Approximate values from a learned model for possibly hypothetical materials (not first-principles results).

Calculations on TiV2Se4S2 [P3m1] with ML-r2SCAN+rVV10 yield a predicted energy gap of 0.00 eV. Calculations on InGaAsP [R3m] with ML-r2SCAN and r2SCAN+rVV10 yield a static dielectric constant ε0 of 14.2. With ML-r2SCAN+rVV10, we obtain for As and Si on each other's sites in SiAs2Te4 [R-3m] (charge: 0) a formation energy of a close antisite pair of -0.04 eV. With ML-r2SCAN, we obtain for Cu6ZnAl5 [Immm] a predicted energy gap of 0.00 eV.